A fitted model's guesses for materials that may not exist (not calculations).

ML-r2SCAN predicts that LaHfZn2 (P4/mmm) has an average interband dielectric loss factor ε″ over the 800–2500 nm band of 31.3.
ML-r2SCAN predicts that V4AlPbC2 (P-6m2) has an elastic stiffness constant C13 of 97 GPa.
ML-r2SCAN predicts that InFe2Ag (R-3m, rhombohedral) has a spin polarization of the current of 68 %.
ML-r2SCAN gives NaIO2F2 (Cmcm) a valence-band separation Ev1 − Ev2 of 0.002 eV.